Machine-learning estimates, not calculations

HfZrO4 [Pc], Ge_Hf-Ta_Hf pair, an ordered alloy / ML-HSE06 (remark: shallow levels aren't counted) / transition level above valence band (-3/-5) 5.37 eV
4H-SiC, +2 state of Ca substituting Si and migrating via a Si vacancy / ML-r2SCAN / migration barrier 4.85 eV
wurtzite AlN [P63mc], Mg on Al's site next to Na on Al's site / ML-HSE06 / binding energy (positive if they attract) (Mg_Al(0) + Na_Al(0) → Mg_Al–Na_Al(0)) 0.63 eV
beta-Si3N4, S on the N sublattice paired with B occupying one Si site at nearest-neighbour distance / ML-estimated HSE06 (remark: shallow levels aren't counted) / ε(0/-2) referenced to the valence band edge 5.31 eV
bixbyite Y2O3, La_Y-O_i complex / ML-predicted HSE06 (remark: shallow levels aren't counted) / +1/0 ionization level above the VBM 0.78 eV
diamond cubic Si [Fd-3m], Sc on Si's site next to interstitial N / ML-estimated HSE06 / pair binding energy (Sc_Si(-1) + N_i(+1) → Sc_Si–N_i(0)) 1.41 eV
α-quartz SiO2, Sr-on-Si substitution immediately neighbouring an interstitial H atom / surrogate HSE06 / binding energy (positive if they attract) (Sr_Si(-1) + H_i(+1) → Sr_Si–H_i(0)) 2.88 eV
wurtzite ZnO, C on interstitial sites [-2] / surrogate HSE06 / migration barrier 1.58 eV